Surrogate-model predictions

ML-estimated hybrid DFT (HSE06) run on cubic diamond (C), Cu–vacancy complex (Cu_i–V_C) finished: Eb (Fermi level at the conduction band minimum, positive means attraction) = 6.2 eV
ML-estimated hybrid DFT (HSE06) run on MgO in Fm-3m, In on Mg's site next to Mn on Mg's site (remark: shallow levels aren't counted) finished: (0/-) CTL above the VBM = 6.26 eV